At the ML-r2SCAN+rVV10 level, the Pd (100)–phosphorene monolayer interface shows an ideal work of separation (unrelaxed) of 3.11 J/m2. At the ML-r2SCAN+rVV10 level, monolayer PdS2 on TiC(100) shows an ideal work of separation (unrelaxed) of 0.60 J/m2. At the ML-r2SCAN+rVV10 level, the TiC (100)–α-In₂Se₃ monolayer (octahedral In down) interface shows an ideal work of separation (unrelaxed) of 0.57 J/m2. According to ML-r2SCAN+rVV10, monolayer antimonene on Mg(10-10) has an ideal work of separation (unrelaxed) of 0.63 J/m2.